These calculated values have been blurred a little, so none is exact.

The predicted segregation energy (from the interior of AlN) for a substitutional In impurity (Al or Ga site) at the AlN/GaN(0001) interface (impurity sheet density 0.71×10¹⁴ cm⁻²), using approximate r²SCAN, is about 0.0 eV.
Question: For the chlorine interstitial defect at the interface formed by Si0.75Ge0.25 on the (001) face of silicon (impurity sheet density 1.69×10¹⁴ cm⁻²) (remark: the alloy is an ordered stand-in), what is the segregation energy (from the interior of Si0.75Ge0.25) in approximate r²SCAN? Answer: about 0.00 eV.
Q: What is the approximate r²SCAN segregation energy (from the interior of Ge) for Sn substituting for Ge or Si at the Ge/Si(001) heterointerface (impurity sheet density 1.69×10¹⁴ cm⁻²)? A: -0.04 eV.
Estimated segregation energy (from the interior of Si0.25Ge0.75) for Mg_Ge or Mg_Si at the Ge/Si0.25Ge0.75(001) heterointerface (impurity sheet density 1.59×10¹⁴ cm⁻²) (remark: the alloy is an ordered stand-in) (approximate r²SCAN): about -0.26 eV.
For a substitutional Zn impurity (Al or Ga site) at the AlAs/GaAs(001) interface (impurity sheet density 0.78×10¹⁴ cm⁻²), approximate r²SCAN gives the segregation energy (from the interior of GaAs) as about 0.1 eV.
For Tl in place of Ge or Si at the interface of Ge on Si(111) (1.95×10¹⁴ per cm²), the approximate HSE segregation energy (from the interior of Ge) is about 0.0 eV.
This section concerns a substitutional Mn impurity (Ga or In site) at the In0.5Ga0.5P/GaAs(001) interface (impurity sheet density 1.56×10¹⁴ cm⁻²), whose segregation energy (from the interior of In0.5Ga0.5P) in approximate r²SCAN is -0.1 eV.
The segregation energy (from the interior of Si) for the Si0.5Ge0.5/Si(111) heterojunction with As on an interfacial Ge or Si site (impurity sheet density 1.95×10¹⁴ cm⁻²) (remark: the alloy is an ordered stand-in), according to approximate r²SCAN, is 0.10 eV.
The segregation energy (from the interior of Ge) obtained with approximate r²SCAN for C_Ge or C_Si at the Ge/Si0.25Ge0.75(001) heterointerface (impurity sheet density 1.59×10¹⁴ cm⁻²) (remark: the alloy is an ordered stand-in) is about -0.2 eV.
The entry for Sb in place of Ge or Si at the interface of Si0.5Ge0.5 on Ge(001) (0.78×10¹⁴ per cm²) (remark: the alloy is an ordered stand-in) records the approximate r²SCAN segregation energy (from the interior of Si0.5Ge0.5) as about 0.1 eV.
